Estimated by a model fitted to DFT

ML-predicted HSE06 gives the Au-C pair (Au_{Ge}–C_{Ge}) in germanium an association energy (Au_{Ge}[-1] + C_{Ge}[0] -> (Au_{Ge}-C_{Ge})[-1], > 0 is attractive) of 0.28 eV.
ML-predicted HSE06 gives the Cd-O pair (Cd_{Ga}–O_{i}) in gallium monophosphide an association energy (neutral pair from neutral constituents, > 0 is attractive) of -0.04 eV.
estimated HSE06 predicts that the In-Zn pair (In_{P}–Zn_{In}) in indium monophosphide has an association energy (In_{P}[+2] + Zn_{In}[-1] + h⁺ -> (In_{P}-Zn_{In})[+2], > 0 is attractive) of 1.4 eV.
ML-predicted HSE06 gives the Ga-Fe pair (Ga_{Sc}–Fe_{i}) in cubic scandium sesquioxide in Ia-3, cubic an association energy (Fermi level in the middle of the gap, > 0 is attractive) of 0.42 eV.
ML-predicted HSE06 predicts that Hf on Ga's site next to Ni on Ga's site in β-Ga2O3 in C2/m has an association energy (Fermi level at the host's own trapped hole's level, > 0 is attractive) of -0.84 eV.
ML-estimated HSE06 gives the Cl-N pair (Cl_{O}–N_{i}) in zinc monoxide an association energy (Cl_{O}[+1] + N_{i}[+1] -> (Cl_{O}-N_{i})[+2], > 0 is attractive) of -1.02 eV.
ML-predicted HSE06 gives Bi on Si's site next to Ni on Si's site in zinc-blende SiGe in F-43m (an ordered alloy) an association energy (neutral pair from neutral constituents, > 0 is attractive) of 0.98 eV.
surrogate HSE06 gives the Au-Cl pair (Au_{Si}–Cl_{i}) in elemental silicon an association energy (Fermi level in the middle of the gap, > 0 is attractive) of 1.14 eV.
surrogate HSE06 predicts that a hafnium–zirconium divacancy (V_{Hf}–V_{Zr}) in hafnium zirconate in Pc, monoclinic (long-range-ordered alloy) has an association energy (Fermi level at the conduction band minimum, > 0 is attractive) of -1.37 eV.
surrogate HSE06 gives the Sc-K pair (Sc_{Si}–K_{i}) in quartz (silicon(IV) oxide) in P3221, trigonal an association energy (Sc_{Si}[0] + K_{i}[+1] -> (Sc_{Si}-K_{i})[+1], > 0 is attractive) of 0.76 eV.
estimated HSE06 predicts that the In-Mn pair (In_{Ga}–Mn_{i}) in gallium monoarsenide has an association energy (Fermi level in the middle of the gap, > 0 is attractive) of 0.11 eV.
ML-estimated HSE06 predicts that the Ti-N pair (Ti_{Y}–N_{i}) in C-type yttrium sesquioxide has an association energy (Ti_{Y}[0] + N_{i}[-3] -> (Ti_{Y}-N_{i})[-3], > 0 is attractive) of 0.8 eV.
ML-estimated HSE06 predicts that the B-Mn pair (B_{C}–Mn_{i}) in 3C-carborundum in F-43m, cubic has an association energy (B_{C}[-1] + Mn_{i}[+2] -> (B_{C}-Mn_{i})[+1], > 0 is attractive) of 2 eV.
ML-HSE06 predicts that the C-La pair (C_{N}–La_{Ga}) in gallium mononitride has an association energy (C_{N}[0] + La_{Ga}[+1] -> (C_{N}-La_{Ga})[+1], > 0 is attractive) of 0.8 eV.
ML-estimated HSE06 predicts that the Ag-vacancy pair (Ag_{Sr}–V_{O}) in antiferrodistortive strontium titanium trioxide has an association energy (Fermi level in the middle of the gap, > 0 is attractive) of 0.29 eV.
ML-predicted HSE06 predicts that the Hf-Ni pair (Hf_{Zr}–Ni_{Zr}) in monoclinic zirconium(IV) oxide has an association energy (Hf_{Zr}[0] + Ni_{Zr}[+1] -> (Hf_{Zr}-Ni_{Zr})[+1], > 0 is attractive) of -0.02 eV.
ML-HSE06 predicts that the Bi-Si pair (Bi_{C}–Si_{C}) in carbon in Fd-3m, cubic has an association energy (neutral pair from neutral constituents, > 0 is attractive) of -1.35 eV.
ML-predicted HSE06 gives the Ag-H pair (Ag_{Zn}–H_{i}) in indium gallium zinc oxide in P2/m, monoclinic (long-range-ordered alloy) an association energy (Fermi level in the middle of the gap, > 0 is attractive) of 0.77 eV.
ML-predicted HSE06 gives the Mg-Li pair (Mg_{Ti}–Li_{i}) in anatase titanium(IV) oxide in I41/amd, tetragonal an association energy (neutral pair from neutral constituents, > 0 is attractive) of 2.6 eV.
ML-estimated HSE06 gives the La-vacancy pair (La_{Hf}–V_{Hf}) in m-hafnium(IV) oxide an association energy (La_{Hf}[-1] + V_{Hf}[-4] -> (La_{Hf}-V_{Hf})[-5], > 0 is attractive) of -0.21 eV.
surrogate HSE06 predicts that the Be-Si pair (Be_{Al}–Si_{Al}) in alpha-aluminum(III) oxide in R-3c, rhombohedral has an association energy (Be_{Al}[-1] + Si_{Al}[+1] -> (Be_{Al}-Si_{Al})[0], > 0 is attractive) of 0.64 eV.
ML-predicted HSE06 gives the Ca-Ge pair (Ca_{Si}–Ge_{Si}) in β-trisilicon tetranitride in P63/m, hexagonal an association energy (Ca_{Si}[0] + Ge_{Si}[0] -> (Ca_{Si}-Ge_{Si})[0], > 0 is attractive) of 0.23 eV.
ML-predicted HSE06 gives the F-La pair (F_{O}–La_{Ge}) in quartz-type germanium(IV) oxide an association energy (neutral pair from neutral constituents, > 0 is attractive) of 4.92 eV.
ML-estimated HSE06 predicts that the H-Ni pair (H_{i}–Ni_{i}) in aluminium nitride has an association energy (H_{i}[+1] + Ni_{i}[0] -> (H_{i}-Ni_{i})[+1], > 0 is attractive) of 0.71 eV.